ML estimates (not calculations):

compound  functional  remark  result
LaScO3/BiLuO3 on PbSnO3(001)  an ML model of a dielectric-dependent hybrid+SOC  this method failed a lab check  barrier height for holes going from LaScO3 to BiLuO3 -1.1 eV
interface of PbTi0.25Zr0.75O3 with SrHf0.75Zr0.25O3 on a (001) LaScO3 substrate  an ML model of a dielectric-dependent hybrid+SOC  this method failed a lab check  barrier height for holes going from PbZr0.75Ti0.25O3 to SrZr0.25Hf0.75O3 1.4 eV
interface of PbGe0.75Zr0.25O3 with Ba0.5Sr0.5Zr0.25Ti0.75O3 on a (001) LSAT substrate  an ML model of a dielectric-dependent hybrid+SOC  this method failed a lab check  barrier height for holes going from PbZr0.25Ge0.75O3 to Ba0.5Sr0.5Zr0.25Ti0.75O3 0.8 eV
interface of PbGe0.75Hf0.25O3 with Sr0.5Ba0.5TiO3 on a (001) Ba0.5Ca0.5HfO3 substrate  an ML model of a dielectric-dependent hybrid+SOC  this method failed a lab check  barrier height for holes going from PbHf0.25Ge0.75O3 to Ba0.5Sr0.5TiO3 0.4 eV
interface of β-Ga1.25Al0.75O3 with β-Ga0.75Al1.25O3 on a (001) β-Al0.5Ga1.5O3 substrate  an ML model of a dielectric-dependent hybrid+SOC  this method failed a lab check  barrier height for holes going from β-Al0.75Ga1.25O3 to β-Al1.25Ga0.75O3 0.1 eV
BaTiO3/SrHf0.5Ti0.5O3 on KTa0.5Sb0.5O3(001)  an ML model of a dielectric-dependent hybrid+SOC  this method failed a lab check  barrier height for holes going from BaTiO3 to SrHf0.5Ti0.5O3 0.5 eV
CaZrO3/Ca0.5Pb0.5SnO3 on NaTa0.25Sb0.75O3(001)  an ML model of a dielectric-dependent hybrid+SOC  this method failed a lab check  barrier height for holes going from CaZrO3 to Ca0.5Pb0.5SnO3 -1.2 eV
interface of LaScO3 with SrTi0.75Sn0.25O3 on a (001) Ba0.5Ca0.5HfO3 substrate  an ML model of a dielectric-dependent hybrid+SOC  this method failed a lab check  barrier height for holes going from LaScO3 to SrSn0.25Ti0.75O3 -0.2 eV
PbSnO3/CaHf0.75Sn0.25O3 on KTa0.75Nb0.25O3(001)  an ML model of a dielectric-dependent hybrid+SOC  this method failed a lab check  barrier height for holes going from PbSnO3 to CaHf0.75Sn0.25O3 1.0 eV
interface of β-In0.5Al1.5O3 with β-AlGa0.5In0.5O3 on a (010) β-AlGaO3 substrate  an ML model of a dielectric-dependent hybrid+SOC  this method failed a lab check  barrier height for holes going from β-Al1.5In0.5O3 to β-AlIn0.5Ga0.5O3 -0.2 eV
interface of KNb0.25Ta0.75O3 with Sr0.5Pb0.5Hf0.75Sn0.25O3 on a (001) YScO3 substrate  an ML model of a dielectric-dependent hybrid+SOC  this method failed a lab check  barrier height for holes going from KTa0.75Nb0.25O3 to Sr0.5Pb0.5Hf0.75Sn0.25O3 -0.9 eV
interface of CaSnO3 with Sr0.5Pb0.5Zr0.5Ti0.5O3 on a (001) SrZr0.25Ti0.75O3 substrate  an ML model of a dielectric-dependent hybrid+SOC  this method failed a lab check  barrier height for holes going from CaSnO3 to Sr0.5Pb0.5Zr0.5Ti0.5O3 -1.8 eV
interface of β-Ga1.25Al0.75O3 with β-Al1.25In0.25Ga0.5O3 on a (010) β-Al1.5Ga0.5O3 substrate  an ML model of a dielectric-dependent hybrid+SOC  this method failed a lab check  barrier height for holes going from β-Al0.75Ga1.25O3 to β-Al1.25In0.25Ga0.5O3 0.1 eV
interface of β-In0.25Al0.75GaO3 with β-Ga1.5Al0.5O3 on a (010) β-Al1.25In0.25Ga0.5O3 substrate  an ML model of a dielectric-dependent hybrid+SOC  this method failed a lab check  barrier height for holes going from β-Al0.75In0.25GaO3 to β-Al0.5Ga1.5O3 0.0 eV
interface of Sr0.5Pb0.5Zr0.5Sn0.5O3 with Sr0.5Pb0.5Zr0.75Ti0.25O3 on a (001) SrZrO3 substrate  an ML model of a dielectric-dependent hybrid+SOC  this method failed a lab check  barrier height for holes going from Sr0.5Pb0.5Zr0.5Sn0.5O3 to Sr0.5Pb0.5Zr0.75Ti0.25O3 -0.2 eV
interface of β-In0.5Al0.5GaO3 with β-Al1.5In0.25Ga0.25O3 on a (010) β-Al0.5Ga1.5O3 substrate  an ML model of a dielectric-dependent hybrid+SOC  this method failed a lab check  barrier height for holes going from β-Al0.5In0.5GaO3 to β-Al1.5In0.25Ga0.25O3 0.4 eV